# A fitted model's guesses (not first-principles results)

With ML-HSE06 + SOC, we obtain for the Al0.6875Ga0.3125As0.1875P0.8125/AlGaP (Al fraction 0.1875) interface on GaAs(110) (remark: this method failed a lab check) a conduction band offset Ec(second layer) − Ec(first layer) of 0.1 eV.